A fitted model's guesses for materials that may not exist (not first-principles results):

According to ML-r2SCAN+SOC, In5Al5As6Se6 (space group Pmc21) has an α (VB spin splitting) of 0.1131 eV Å.
According to ML-r2SCAN+SOC, PtBrCl3 (space group C2/c) has an α (VB spin splitting) of 0.0000 eV Å.
At the ML-r2SCAN+SOC level, Ga2Co2VTa (space group Pm) shows an α (VB spin splitting) of 0.0524 eV Å.
According to ML-r2SCAN+SOC, GaYSe3 (space group P63/mmc) has an α (VB spin splitting) of 0.0000 eV Å.
At the ML-r2SCAN+SOC level, C20H22Nb4F6 (space group P-1) shows an α (VB spin splitting) of 0.0000 eV Å.
At the ML-r2SCAN+SOC level, TcSnO4Br (space group C2/m) shows an α (VB spin splitting) of 0.0000 eV Å.
According to ML-r2SCAN+SOC, Y2Sr3Te2Se4 (space group R-3m) has an α (VB spin splitting) of 0.0000 eV Å.
At the ML-r2SCAN+SOC level, CsH4F5 (space group I41/a) shows an α (VB spin splitting) of 0.0000 eV Å.